orthorhombic Be$_3$SiPS$_2$Cl$_3$ (I2$_1$2$_1$2$_1$, No. 24) | ML-r2SCAN+rVV10 | effective mass of electrons: 0.68 m_e
triclinic InCd$_4$Al$_4$NaS$_{12}$ (P-1, No. 2) | ML-r2SCAN+rVV10 | effective mass of electrons: 0.31 m_e
trigonal V$_4$Mn$_6$MgO$_{18}$ (P3, No. 143) | ML-r2SCAN+U | effective mass of electrons: 6.1 m_e
Tl2LiI3 (F222) | ML-r2SCAN+rVV10 | effective mass of electrons: 0.52 m_e